Compound  Symmetry  Theory  Remark  Estimated band gap [eV]
PrMgCo₂Ge₂  P-3m1  ML-r2SCAN meta-GGA  4f levels left out  0.00
Sr₆La₂HfZn₄Ga₃  P2₁/m  ML-r2SCAN meta-GGA  -  0.00
Sc3CoIn3Ge2  P-62m  ML-r2SCAN meta-GGA  -  0.00
Gd3Mn2Si2BrO10  Ima2  ML-r2SCAN meta-GGA  -  2.14